Machine-learning estimates, not calculations

An In-for-Hf substitution paired with an O-on-Hf antisite in monoclinic hafnium dioxide [P2_1/c, No. 14] was studied in ML-estimated HSE06 hybrid DFT, where its binding energy (positive if they attract) (between neutral defects) equals 1.32 eV.

Within ML-estimated HSE06 hybrid DFT, a Cd-for-Al substitution paired with a F-for-O substitution in α-aluminium oxide [R-3c, No. 167] is found to have a binding energy (positive if they attract) (Cd_Al(+1) + F_O(+1) → Cd_Al–F_O(+2)) of -0.06 eV.

A F-for-P substitution paired with a N-for-P substitution in ZB indium(III) phosphide was studied in ML-HSE06 hybrid DFT, where its binding energy (positive if they attract) (between neutral defects) equals 0.4 eV.

A Ga-for-Si substitution paired with a Pd-for-C substitution in 4H-silicon carbide was studied in estimated HSE06 hybrid DFT, where its binding energy (positive if they attract) (Ga_Si(0) + Pd_C(+2) → Ga_Si–Pd_C(+2)) equals 1.82 eV.

A K-for-La substitution paired with F at an interstitial site in hexagonal lanthanum(III) oxide [P-3m1, No. 164] was studied in ML-predicted HSE06 hybrid DFT, where its binding energy (positive if they attract) (K_La(0) + F_i(0) → K_La–F_i(0)) equals 1.12 eV.

Within ML-predicted HSE06 hybrid DFT, Sr on Ga's site next to interstitial O in wurtzite GaN [P63mc] is found to have a binding energy (positive if they attract) (Fermi level at mid-gap) of 0.51 eV.

Within ML-estimated HSE06 hybrid DFT, Cu on Zn's site next to Zr on Zn's site in wurtzite ZnO [P63mc] is found to have a binding energy (positive if they attract) (Cu_Zn(0) + Zr_Zn(+2) + e⁻ → Cu_Zn–Zr_Zn(+1)) of 0.83 eV.

A Cu-for-B substitution paired with H at an interstitial site in c-boron arsenide was studied in ML-HSE06 hybrid DFT, where its binding energy (positive if they attract) (Fermi level at the conduction band's bottom) equals -0.21 eV.

Within ML-estimated HSE06 hybrid DFT, Lu on Si's site next to interstitial F in α-quartz SiO2 [P3221] is found to have a binding energy (positive if they attract) (Lu_Si(0) + F_i(0) → Lu_Si–F_i(0)) of 1.63 eV.

Within estimated HSE06 hybrid DFT, W on Hf's site next to interstitial Li in HfZrO4 [Pc] (an ordered alloy) is found to have a binding energy (positive if they attract) (W_Hf(+1) + Li_i(+1) → W_Hf–Li_i(+2)) of 0.08 eV.

Within ML-estimated HSE06 hybrid DFT, Ge on Ca's site next to Si on Ca's site in CaF2 [Fm-3m] is found to have a binding energy (positive if they attract) (Ge_Ca(0) + Si_Ca(0) → Ge_Ca–Si_Ca(0)) of 1.69 eV.

Sb at a substitutional site paired with vanadium at an interstitial site in c-silicon was studied in ML-estimated HSE06 hybrid DFT, where its binding energy (positive if they attract) (between neutral defects) equals 0.34 eV.

A C-for-As substitution paired with a Ti-for-Ga substitution in ZB gallium(III) arsenide was studied in ML-HSE06 hybrid DFT, where its binding energy (positive if they attract) (Fermi level at mid-gap) equals 0.37 eV.

Within ML-HSE06 hybrid DFT, I on O's site next to interstitial Cr in bixbyite In2O3 [Ia-3] is found to have a binding energy (positive if they attract) (I_O(+2) + Cr_i(+3) → I_O–Cr_i(+5)) of -1.46 eV.

A Ga-for-O substitution paired with a Hf-for-Zr substitution in baddeleyite (zirconium oxide) was studied in surrogate HSE06 hybrid DFT, where its binding energy (positive if they attract) (Ga_O(-2) + Hf_Zr(0) → Ga_O–Hf_Zr(-2)) equals 0.08 eV.

Within estimated HSE06 hybrid DFT, a Ti-for-Ga substitution paired with Fe at an interstitial site in β-gallia is found to have a binding energy (positive if they attract) (between neutral defects) of 0.03 eV.

Within ML-predicted HSE06 hybrid DFT, Fe on Al's site next to Hf on Al's site in wurtzite AlN [P63mc] is found to have a binding energy (positive if they attract) (between neutral defects) of 2.41 eV.

Within ML-HSE06 hybrid DFT, a Ti-for-Sc substitution paired with an O-site vacancy in C-type scandium(III) oxide is found to have a binding energy (positive if they attract) (Fermi level at mid-gap) of -0.25 eV.

Within ML-predicted HSE06 hybrid DFT, a F-for-N substitution paired with a Si-for-N substitution in c-boron nitride is found to have a binding energy (positive if they attract) (F_N(0) + Si_N(-1) → F_N–Si_N(-1)) of 1.16 eV.

Cu at an interstitial site paired with Li at an interstitial site in diamond-cubic germanium was studied in estimated HSE06 hybrid DFT, where its binding energy (positive if they attract) (Cu_i(+1) + Li_i(+1) + 2 e⁻ → Cu_i–Li_i(0)) equals 0.08 eV.

Ca on Ce's site next to Ti on Ce's site in ceria (CeO2) [Fm-3m] was studied in estimated HSE06 hybrid DFT, where its binding energy (positive if they attract) (Ca_Ce(-2) + Ti_Ce(-1) → Ca_Ce–Ti_Ce(-3)) equals 0.05 eV.

Within ML-HSE06 hybrid DFT, a Sb-for-In substitution paired with a Si-for-Zn substitution in IGZO [P2/m, No. 10] (ordered alloy phase) is found to have a binding energy (positive if they attract) (Sb_In(+2) + Si_Zn(+2) + 2 e⁻ → Sb_In–Si_Zn(+2)) of -0.91 eV.

Within ML-predicted HSE06 hybrid DFT, a F-for-O substitution paired with an In-for-Si substitution in zircon (ZrSiO4) is found to have a binding energy (positive if they attract) (between neutral defects) of 6.09 eV.

Within ML-estimated HSE06 hybrid DFT, a Ba-for-Si substitution paired with a S-for-N substitution in beta-silicon nitride is found to have a binding energy (positive if they attract) (Ba_Si(-2) + S_N(-1) → Ba_Si–S_N(-3)) of 0.1 eV.